Approximate values from a learned model for possibly hypothetical materials (not first-principles results).

[ML-r2SCAN with HSE06 band edges] Dy in contact with β-Ga2O3(100) (remark: this method failed a lab check; 4f levels left out): n-type SBH = 0.06 eV